Values estimated by a neural network (not first-principles results).

ML-DFT-r2SCAN gives hexagonal Ti5C (P-62m) an unscreened free-carrier plasma energy ħω_p of 2.56 eV.
ML-DFT-r2SCAN gives rhombohedral CaPd4As2 (R-3m) an unscreened free-carrier plasma energy ħω_p of 4.73 eV.
ML-DFT-r2SCAN gives cubic YTl3 (Pm-3m) an unscreened free-carrier plasma energy ħω_p of 6.61 eV.
ML-DFT-r2SCAN predicts that tetragonal Pt7As2Te (I4/mmm) has an unscreened free-carrier plasma energy ħω_p of 4.08 eV.
ML-DFT-r2SCAN predicts that tetragonal Ca2Pt4Rh3In (P-4m2) has an unscreened free-carrier plasma energy ħω_p of 3.66 eV.
ML-DFT-r2SCAN gives orthorhombic Y6Ni2Ir (Immm) an unscreened free-carrier plasma energy ħω_p of 1.70 eV.
ML-DFT-r2SCAN gives monoclinic Zr3CoGa (C2/m) an unscreened free-carrier plasma energy ħω_p of 2.38 eV.
ML-r2SCAN+rVV10 predicts that orthorhombic Ba2ZnAs (Amm2) has an unscreened free-carrier plasma energy ħω_p of 1.99 eV.
ML-DFT-r2SCAN gives tetragonal Dy2RhAuC (P4/mmm) an unscreened free-carrier plasma energy ħω_p of 4.29 eV.
ML-DFT-r2SCAN predicts that BaRh6Ga4 (P-6m2) has an unscreened free-carrier plasma energy ħω_p of 3.43 eV.
ML-DFT-r2SCAN predicts that orthorhombic NbIrSi3 (Cmcm) has an unscreened free-carrier plasma energy ħω_p of 2.85 eV.
ML-DFT-r2SCAN predicts that orthorhombic ScCoSi (Pnma) has an unscreened free-carrier plasma energy ħω_p of 1.84 eV.